Approximate values from a learned model for real and hypothetical materials (not calculations)

[ML-r²SCAN+rVV10] Sr₂Nb₅O₉(001)/Si₂N₂O(010): smallest cross-interface atomic separation = 1.7 Å
[ML-r²SCAN+rVV10] Cr₃C₂(100)/Ba₂NF(101̄4): smallest cross-interface atomic separation = 1.8 Å
[ML-r²SCAN+rVV10] cubic C(110)/Mn₂Au(001): smallest cross-interface atomic separation = 2.1 Å
[ML-r²SCAN+rVV10] hexagonal BN(0001)/TaGe₂(0001): smallest cross-interface atomic separation = 3.0 Å
[ML-r²SCAN+rVV10] P6/mmm LaGa2(10-11) on P63/mmc CrSb(10-10): smallest cross-interface atomic separation = 2.6 Å
[ML-r²SCAN+rVV10] Si(100)/Zn₂SnO₄(010) [spinel (110)]: smallest cross-interface atomic separation = 1.7 Å
[ML-r²SCAN+rVV10] NaF(100)/La₂SiO₅(100): smallest cross-interface atomic separation = 2.3 Å
[ML-r²SCAN+rVV10] Nb₃B₂(110)/Ga₂AsP(100) [zincblende (110)]: smallest cross-interface atomic separation = 2.2 Å
[ML-r²SCAN+rVV10] β-Co(110)/TiGe₂(010): smallest cross-interface atomic separation = 2.3 Å
[ML-r²SCAN+rVV10] C2/m TaTe2(20-1) on R-3c Ga2O3(0001): smallest cross-interface atomic separation = 2.9 Å
[ML-r²SCAN+rVV10] Pm-3m ScAl3(111) on Pbcn V2C(010): smallest cross-interface atomic separation = 2.0 Å
[ML-r²SCAN+rVV10] P63/mmc Mg(0001) on P3121 GeO2(10-11): smallest cross-interface atomic separation = 2.0 Å
[ML-r²SCAN+rVV10] CaS(100)/Ge₄As₂Te₇(0001): smallest cross-interface atomic separation = 3.5 Å
[ML-r²SCAN+rVV10] Ta₂C(0001)/CaWO₄(101): smallest cross-interface atomic separation = 2.1 Å
[ML-r²SCAN+rVV10] MgF₂(110)/PbTi₃O₇(001): smallest cross-interface atomic separation = 2.0 Å
[ML-r²SCAN+rVV10] HfSi₂(021)/FeAl₃Si₂(110): smallest cross-interface atomic separation = 2.3 Å
[ML-r²SCAN+rVV10] BaH₂(100)/BiOBr(001): smallest cross-interface atomic separation = 3.0 Å
[ML-r²SCAN+rVV10] TaIrTe₄(001)/NiAl(110): smallest cross-interface atomic separation = 2.5 Å
[ML-r²SCAN+rVV10] R3m MoS2(0001) on Pm-3m ScPt3(111): smallest cross-interface atomic separation = 2.4 Å
[ML-r²SCAN+rVV10] MnPt(001)/MgSe₂(100): smallest cross-interface atomic separation = 2.5 Å
[ML-r²SCAN+rVV10] WSe₂(0001)/La₂SiO₅(100): smallest cross-interface atomic separation = 3.2 Å
[ML-r²SCAN+rVV10] Ba₂BiSbO₆(101̄1)/BaSnO₃(110), coincidence cell 3: smallest cross-interface atomic separation = 2.2 Å
[ML-r²SCAN+rVV10] Mo₃Ge(111)/CuTe(001): smallest cross-interface atomic separation = 2.7 Å
[ML-r²SCAN+rVV10] Pnma Co2Si(001) on P-6m2 WN(0001): smallest cross-interface atomic separation = 2.3 Å
[ML-r²SCAN+rVV10] NiSi₂(110)/NiSi₂(110), coincidence cell 2: smallest cross-interface atomic separation = 2.3 Å
[ML-r²SCAN+rVV10] NdMg₂(111)/trigonal SiO₂(011̄1): smallest cross-interface atomic separation = 2.0 Å
[ML-r²SCAN+rVV10] Fm-3m PbTe(111) on P-3m1 HfS2(0001): smallest cross-interface atomic separation = 3.2 Å
[ML-r²SCAN+rVV10] Na(111)/RuAl(110): smallest cross-interface atomic separation = 2.8 Å
[ML-r²SCAN+rVV10] LaZn(110)/cubic NbN(100): smallest cross-interface atomic separation = 2.2 Å
[ML-r²SCAN+rVV10] I4/mcm Ta2B(001) on Fd-3m Si(100), fit 3: smallest cross-interface atomic separation = 2.5 Å
[ML-r²SCAN+rVV10] C2/m Ta2Te3(20-1) on R-3m Ca2PI(10-14): smallest cross-interface atomic separation = 3.2 Å
[ML-r²SCAN+rVV10] Ag₂BaSnS₄(001)/Ge(100): smallest cross-interface atomic separation = 2.3 Å